Machine-learning estimates, not calculations

crystal & functional & remark & result \\
\hline
Pm-3m TiIr3(110)/P-6m2 MoC(11-20) interface & ML-estimated r2SCAN+rVV10 & - & work of separation (WoS) 5.09 J m⁻² \\
W-terminated WC(0001) with a Ga(010) overlayer & ML-estimated r2SCAN+rVV10 & this method has passed no lab check, and failed one on pairs that react & interfacial cleavage energy 3.57 J m⁻² \\
SrF2(110) with a Hf(0001) overlayer & ML-estimated r2SCAN+rVV10 & this method failed a lab check: a work of adhesion's change between two substrates & interfacial cleavage energy 0.89 J m⁻² \\
Fm-3m Cu(111)/P4/mbm V3B2(100) interface & ML-estimated r2SCAN+rVV10 & - & work of separation (WoS) 4.09 J m⁻² \\
P41212 TeO2(110) on P41212 SiO2(100) & ML-estimated r2SCAN+rVV10 & - & work of separation (WoS) 2.45 J m⁻² \\
P6/mmm TaB2(0001)/R-3 ScCl3(0001) interface & ML-estimated r2SCAN+rVV10 & this method failed a lab check: work of separation & work of separation (WoS) 0.35 J m⁻² \\
Fm-3m RbF(100)/P42/m PdS(001) interface & ML-estimated r2SCAN+rVV10 & - & work of separation (WoS) 0.47 J m⁻² \\
P63/mmc Nb2GaC(0001)/Fm-3m RbBr(100) interface & ML-estimated r2SCAN+rVV10 & this method failed a lab check: work of separation & work of separation (WoS) 0.47 J m⁻² \\
I-42d CuPN2(100)/C2/c YNbO4(010) interface & ML-estimated r2SCAN+rVV10 & - & work of separation (WoS) 0.92 J m⁻² \\
P63/mmc C(0001)/P6/mmm YCo5(0001) interface & ML-estimated r2SCAN+rVV10 & - & work of separation (WoS) 1.13 J m⁻² \\
I-42d CdSiAs2(101) on Pm-3m KTaO3(110) & ML-estimated r2SCAN+rVV10 & - & work of separation (WoS) 0.74 J m⁻² \\
Fd-3m MgCu2(111)/P4/mmm TiAlN2(001) [rock salt (100)] interface & ML-estimated r2SCAN+rVV10 & - & work of separation (WoS) 2.33 J m⁻² \\
Pm-3m TiRe(110)/P63/mmc Ti2InN(0001) interface & ML-estimated r2SCAN+rVV10 & - & work of separation (WoS) 5.21 J m⁻² \\
P63/mmc La(0001)/Fm-3m ZrO2(111) interface & ML-estimated r2SCAN+rVV10 & this method failed a lab check: work of separation & work of separation (WoS) 1.62 J m⁻² \\
CuPd(110) on Si3N4(10−10) (α-silicon nitride structure) & ML-estimated r2SCAN+rVV10 & this method failed its lab check & interfacial cleavage energy 2.3 J m⁻² \\
P-3m1 SiTe2(0001)/I4/mmm In(001) interface & ML-estimated r2SCAN+rVV10 & - & work of separation (WoS) 0.73 J m⁻² \\
Fm-3m Ag(100)/Pn-3m SiC2N4(100) interface & ML-estimated r2SCAN+rVV10 & this method failed a lab check: work of separation & work of separation (WoS) 0.81 J m⁻² \\
Cmcm InI(010)/I4/mcm Ba3SiO5(110) interface & ML-estimated r2SCAN+rVV10 & - & work of separation (WoS) 0.87 J m⁻² \\
P63/mmc Pm(0001)/Pm-3m HfRu(110) interface & ML-estimated r2SCAN+rVV10 & - & work of separation (WoS) 3.18 J m⁻² \\
Fm-3m Ac(111) on P4/mmm FePt(001) & ML-estimated r2SCAN+rVV10 & - & work of separation (WoS) 3.24 J m⁻² \\
P63/mmc Mg(10-11) on R3c ZnSnO3(11-20) & ML-estimated r2SCAN+rVV10 & this method failed a lab check: work of separation & work of separation (WoS) 2.71 J m⁻² \\
P21/m PbTi3O7(001) on C2/c YNbO4(22-1) & ML-estimated r2SCAN+rVV10 & - & work of separation (WoS) 1.17 J m⁻² \\
P-3m1 MgBe2N2(0001)/P-4m2 AlGaAs2(100) [zincblende (110)] interface & ML-estimated r2SCAN+rVV10 & - & work of separation (WoS) 0.52 J m⁻² \\
Co(0001) on PtSi(111) (MnP structure) & ML-estimated r2SCAN+rVV10 & this method has passed no lab check, and failed one on pairs that react & interfacial cleavage energy 3.29 J m⁻² \\